According to ML-r²SCAN+U, LaAg13Al12O26 [P-1] has a m<sub>h</sub>* of 3.3 m0.
At the ML-r2SCAN level, rhombohedral Cs<sub>4</sub>CaMg<sub>3</sub>F<sub>12</sub> [R-3m] shows a m<sub>h</sub>* of 15.0 m0.
At the ML-r²SCAN+rVV10 level, orthorhombic SrAgScS<sub>2</sub>Se [Cmcm] shows a m<sub>h</sub>* of 0.74 m0.
At the ML-r²SCAN+rVV10 level, tetragonal In<sub>2</sub>SiTe [I-42d] shows a m<sub>h</sub>* of 0.43 m0.
At the ML-r2SCAN level, monoclinic SrSnGe<sub>2</sub>O<sub>6</sub> [C2/c] shows a m<sub>h</sub>* of 2.46 m0.
At the ML-r²SCAN+rVV10 level, monoclinic C<sub>3</sub>H<sub>5</sub>AgOS<sub>2</sub> [P2<sub>1</sub>/c] shows a m<sub>h</sub>* of 2.58 m0.
At the ML-r2SCAN level, monoclinic Y<sub>17</sub>Bi<sub>3</sub>HF<sub>59</sub> [Pm] shows a m<sub>h</sub>* of 9.8 m0.
According to ML-r²SCAN+rVV10, orthorhombic RbLiYCl<sub>5</sub> [Pbam] has a m<sub>h</sub>* of 4.7 m0.